Rough figures, taken from calculations and perturbed at random.

Checked the approximate r²SCAN segregation energy (from the interior of Si) for substitutional Be on Ge or Si sites at the Ge/Si(111) interface (1.95×10¹⁴ per cm²) and got about -1.10 eV.
The approximate r²SCAN+rVV10 result for the unrelaxed work of separation of monolayer h-BN on NbC(100) is 0.31 J/m².
The short answer is that the approximate r²SCAN+rVV10 with HSE06 band edges hole barrier from the lower sheet into the upper for the MoSTe/Mo₀.₂₅W₀.₇₅Se₂ vdW heterojunction (remark: this method failed a lab check: barrier for holes) is -0.57 eV.
According to approximate HSE06, the transition level below conduction band (-1/-3) for Ca_Ga–V_Ga in β-Ga₂O₃ (C2/m) (remark: Ca_Ga–v_Ga(-3) may not be converged; Ca_Ga–v_Ga can rearrange into a lower defect) equals about 1.08 eV.
Approximate r²SCAN predicts the migration barrier (along [0 0 1]) for migration of the manganese interstitial in orthorhombic Si₂N₂O (charge state 0, unpaired electrons: 3) (remark: In HSE06 the form with 5 unpaired electrons is 0.12 eV lower, and its own barrier is 0.47 eV) to be 0.23 eV.
The short answer is that the approximate r²SCAN+rVV10 work of separation for cubic ZrRu(100) grown on hexagonal MoS₂(0001) (remark: this method failed a lab check: work of separation) is 2.6 J/m².
As for oxygen-vacancy-assisted migration of oxygen-site sulfur in zircon-type HfSiO₄ (charge state +2), the migration barrier (in all three dimensions) with approximate r²SCAN comes out at about 2.71 eV.
Turning to substitutional In on the Ge site at the GaAs/Ge(001) interface (1.55×10¹⁴ per cm²), the approximate r²SCAN energy relative to the main interface site (in place of Ge, in the second atomic layer of Ge) amounts to 0.76 eV.
